Estimates, from a fitted model

ML-estimated formation enthalpy [eV/atom]
Na3KTiO4 | -2.37
Cd0.77Mn0.23Se | -0.74
TiIn2 | -0.23
Er5Pt3 | -1.07
Lu2Zn3S7O23 | -1.96
CaH8Br2O4 | -1.33
K3LaBr6 | -2.14
Na2Ho2SeS6 | -1.53
indium sulfide iodide | -0.67
MgH1.6Cl0.4 | -0.68
SnAs2 | -0.08
HfO3 | -2.87
Ni0.2Pb0.8O1.968 | -0.97
B6Ga23 | -0.03
ZnSe6O13 [R-3] | -0.94
Pd16Te7 | -0.35